ML estimates for possibly hypothetical materials.

With ML-r2SCAN+rVV10 with HSE06 band edges, we obtain for a chromium atom occupying a bismuth lattice site in cubic antiperovskite Sr₃BiN (at the defect's most favorable μ limit) (remark: further charges may be stable) a formation energy with Fermi level in mid gap of 2.4 eV.

Calculations on a silver atom occupying a scandium lattice site in ScInSe₂ (space group #166) with an ML model of the study of a defect (r2SCAN+rVV10, against HSE06's band edges) (remark: further charges may be stable) yield a defect's formation energy in mid-gap, under the growth that favours it of 0.0 eV.

With ML-r2SCAN with HSE06 band edges, we obtain for Mg on La's site in La3GaO6 (space group Cmc21) (in the growth that favours it most) (remark: further charges may be stable) a formation energy with Fermi level in mid gap of 1.1 eV.

With ML-r2SCAN with HSE06 band edges, we obtain for a nitrogen atom occupying an oxygen lattice site in Fr₂PoO₃ (space group #147) (at the defect's most favorable μ limit) (remark: further charges may be stable) a formation energy with Fermi level in mid gap of 3.7 eV.

Calculations on an arsenic atom occupying a tellurium lattice site in ordered Sn₀.₅Ge₀.₅Te (space group #6) with an ML model of the study of a defect (r2SCAN+rVV10, against HSE06's band edges) (remark: further charges may be stable) yield a defect's formation energy in mid-gap, under the growth that favours it of 0.0 eV.

Calculations on a sulfur atom occupying a phosphorus lattice site in zinc tetraphosphide (ZnP₄) (space group #92) (at the defect's most favorable μ limit) with ML-r2SCAN with HSE06 band edges (remark: further charges may be stable) yield a formation energy with Fermi level in mid gap of 1.1 eV.

Calculations on Cl on S's site in Sc2S3 (space group Fddd) (in the growth that favours it most) with ML-r2SCAN with HSE06 band edges (remark: further charges may be stable) yield a formation energy with Fermi level in mid gap of -0.5 eV.

With ML-r2SCAN+rVV10 with HSE06 band edges, we obtain for an antimony atom occupying a sulfur lattice site in CuPtAsS₂ (space group #36) (at the defect's most favorable μ limit) (remark: further charges may be stable) a formation energy with Fermi level in mid gap of 1.4 eV.

With an ML model of the study of a defect (r2SCAN+rVV10, against HSE06's band edges), we obtain for a tellurium atom occupying an iodine lattice site in Sr₂AgGaI₆ (space group #58) (remark: further charges may be stable) a defect's formation energy in mid-gap, under the growth that favours it of 0.6 eV.

With ML-r2SCAN+rVV10 with HSE06 band edges, we obtain for a phosphorus atom occupying a sulfur lattice site in tin sesquisulfide (Sn₂S₃) (space group #62) (at the defect's most favorable μ limit) (remark: further charges may be stable) a formation energy with Fermi level in mid gap of 0.8 eV.

With an ML model of the study of a defect (r2SCAN, against HSE06's band edges), we obtain for the zinc interstitial in ordered In₁.₅Al₀.₅O₃ (space group #148) (remark: further charges may be stable) a defect's formation energy in mid-gap, under the growth that favours it of 0.6 eV.

With ML-r2SCAN with HSE06 band edges, we obtain for a molybdenum atom occupying a tantalum lattice site in gamma-Ba₄Ta₂O₉ (space group #176) (at the defect's most favorable μ limit) (remark: further charges may be stable) a formation energy with Fermi level in mid gap of -0.4 eV.